These calculated values have been blurred a little, so none is exact

formula  symmetry  system  functional  remark  result
anatase TiO₂  I4₁/amd, tetragonal  migration of the fluorine interstitial, q=+1  approximate r2SCAN  At the highest saddle the closed shell isn't the lowest electronic state  migration barrier (within the (0 0 1) plane) 2.73 eV
ZnS  F-43m  Mg migration by the vacancy mechanism, zinc-blende, on Zn's site, paired with a vacancy of Zn, charge -2  approximate HSE06  -  migration barrier (in all three dimensions) 1.85 eV
cuprite Cu₂O  Pn3̄m, cubic  migration of the boron interstitial, q=+1  approximate r2SCAN  The r2SCAN search in the smaller supercell gave a path whose top lies 0.4 eV above this path's highest saddle in that same cell; At the lowest form or the saddle a carrier is only weakly bound, and spreads over much of the supercell; The lowest form's or the saddle's largest moves, in the smaller cell and then in HSE06, add up to over 0.8 Å, so HSE06's value is less sure  migration barrier (in all three dimensions) 1.42 eV
WS2  P63/mmc  Ar migration by the interstitial mechanism, bulk 2H, charge 0  approximate HSE06  r2SCAN's barrier changed by -0.38 eV from the smaller supercell to the larger, so it may not be converged in the cell's size  migration barrier (within the (0 0 1) plane) 1.54 eV
zinc selenide ZnSe  -  vacancy-mediated sodium diffusion on the zinc sublattice, q=-3  approximate r2SCAN  The guest and the vacancy have formal charges of one sign, so they may repel, and be kept together only by the definition; In r2SCAN a form with the empty site further from the guest, or the host further rearranged, lies up to 0.2 eV below the lowest compact form; The r2SCAN search in 128 sites also met a path whose top is at only about 1.0 eV  migration barrier (in all three dimensions) 1.14 eV
AlAs  F-43m  Sb migration by the interstitial mechanism, zinc-blende, charge -1  approximate r2SCAN  In r2SCAN a form with the displaced host atom further from the guest, or the host further rearranged, lies up to 0.6 eV below the lowest compact form  migration barrier (in all three dimensions) 0.87 eV
LaAlO3  R-3c  Mn migration by the interstitial mechanism, rhombohedral, charge 0, unpaired electrons: 1  approximate r2SCAN  -  migration barrier (along [1 2 -1]) 2.36 eV
α-quartz GeO₂  P3₁21, trigonal  migration of the gold interstitial, q=+1  approximate r2SCAN  -  migration barrier (along [0 0 1]) 0.04 eV
SiO2  P3221  Pt migration by the interstitial mechanism, α-quartz, charge +2  approximate HSE06  -  migration barrier (along [0 0 1]) 0.63 eV
magnesium oxide MgO  -  migration of the chlorine interstitial, q=-1  approximate r2SCAN  -  migration barrier (in all three dimensions) 0.56 eV
monoclinic ZrO₂  P2₁/c, monoclinic  vacancy-mediated tin diffusion on the zirconium sublattice, q=-4  approximate HSE06  -  migration barrier (along [0 0 1]) 2.37 eV
zircon-type HfSiO₄  I4₁/amd, tetragonal  migration of the vanadium interstitial, q=+2, unpaired electrons: 3  approximate r2SCAN  -  migration barrier (along [0 0 1]) 0.94 eV